# Output of a DFT surrogate for materials that may not exist (not first-principles results)

ML-PBEsol+SOC run on VPd3PtAu (space group Pm, monoclinic) finished: phonon-limited resistivity at 300 K = 37.0 μΩ cm
ML-r2SCAN+rVV10 run on amorphous Si58Ca33Sr9 oxynitride with 26% N (remark: a learned potential made the glass) finished: Young's modulus = 91 GPa
ML-r2SCAN+U run on HgUF6 (space group Fm-3m, cubic) finished: electron effective mass = 8.9 electron masses
ML-DFT (PBEsol) run on BaAl4S7 (space group Pc, monoclinic) finished: estimated band gap = 3.14 eV